{"compound": "Fe3RhB4", "space_group": "Pm", "method": "ML-r2SCAN meta-GGA", "interband contribution to ε2 at 1.25 eV": 32}
{"compound": "BeBr3Cs3F6Mo", "space_group": "P-1", "method": "ML-r2SCAN+rVV10 shifted to the HSE06 gap", "ideal solar cell efficiency η (thickness L = 0.5 μm, direct absorption) [%]": 2}
{"compound": "amorphous Hf67Al26Zr7 oxynitride with 48% N", "method": "ML-r2SCAN with HSE06's shift", "remark": "a learned potential made the glass; this method failed a lab check", "n(633 nm)": 2.36}
{"compound": "Bi2Ge2S5", "space_group": "P-3m1", "system": "neutral S vacancy, S-rich", "method": "ML-r2SCAN meta-GGA", "change in net magnetic moment [μ_B]": 0.0}
{"compound": "Ga3Ir7LaZn4", "space_group": "I-4m2", "method": "ML-r2SCAN meta-GGA", "interband contribution to ε2 at 2 eV": 22}
{"compound": "Be2Rh3Zr", "space_group": "P6/mmm", "method": "ML-r2SCAN meta-GGA", "net magnetization [Bohr magnetons per atom]": 0.00}
{"compound": "Cs2Rb2In5H4S8", "space_group": "P1", "method": "ML-r2SCAN meta-GGA", "polaron effective mass mp* (holes) [m_e]": 9}
{"compound": "AsGeTa", "space_group": "P4/nmm", "system": "(101) surface plane", "method": "ML-r2SCAN meta-GGA", "average surface stress (fxx + fyy)/2 (positive in tension) [N/m]": 2.6}